A fitted model's guesses for materials that may not exist

ML-r2SCAN+rVV10 run on monoclinic Sr3As2S6 (space group P21/c, no. 14) finished: vibrational free energy (200 K) = 8.8 meV/atom